Estimates, from a fitted model

ML-estimated elastic stiffness c_11 [GPa]
Rb2CaC2O6: 105
W0.8Mo0.2: 511
Al23Cu23Se54: 90
MgNd2Se4: 81
Fe0.22Ni0.78: 245
NdSc3Ru3: 168
F2: 6.3
Fe0.96Ni0.04 (No. 229): 214
TeSe2: 27.6
SrCaF4: 136
KCaF3 (potassium calcium fluoride): 111
YNi2B2C0.97N0.03: 291
Y0.94Pr0.06: 71
Ga3Pd2Y: 184
Fe0.29Ni0.71: 244
Ni5Mo2P6O26: 177
InCoO2: 223
Mn2.43Fe0.47Ca0.12Al0.594Sc1.386Si3O12: 255
GdFe: 93
CoHI: 62
InGaSbAs: 91
LuPd2B2N: 298
O2Mo3: 412
BaFeSn: 72